Machine-learning estimates, not calculations

{"compound": "Pm-3m YB6(111) on R-3c Ga2O3(0001)", "method": "surrogate r²SCAN+rVV10", "remark": "this method failed a lab check: work of separation", "work of separation [J/m²]": 1.52}